Estimates for ideal, clean interfaces

Formula & Functional & Remark & Work of separation W_sep [J/m2] \\
\hline
hexagonal K3P(0001) with a tetragonal HfH2(112) overlayer & ML-r2SCAN+rVV10 & this method failed a lab check: work of separation & 1 \\
film of Pt(001) on TaC(001) & ML-r2SCAN+rVV10 & this method has passed no lab check, and failed one on pairs that react & 3.6 \\
cubic Ta3Al2C(100) with a hexagonal Pt2Ge(10-10) overlayer & ML-r2SCAN+rVV10 & - & 4.7 \\
orthorhombic perovskite BaPbO3(100) with an α-Al(110) overlayer & ML-r2SCAN+rVV10 & this method failed a lab check: work of separation & 4.1 \\